Estimated by a model fitted to DFT

compound  system  theory  result
4H-SiC  Cl replacing a C atom next to Cl replacing a C atom  surrogate HSE06  neutral-state association energy 1.17 eV
polar orthorhombic HfO2  Be occupying one Hf site in the first coordination shell of C occupying one O site  ML-HSE06  energy gain upon Be_Hf(-2) + C_O(+2) → Be_Hf–C_O(0) 2.72 eV
silicon  complex of an interstitial Cr atom and a vacancy left by a missing Si atom at nearest-neighbour separation  ML-HSE06  binding energy of the pair in charge state 0 2.44 eV
sapphire (Al2O3)  La on Al's site next to Sc on Al's site  ML-HSE06  pair binding energy at total charge +1 0.38 eV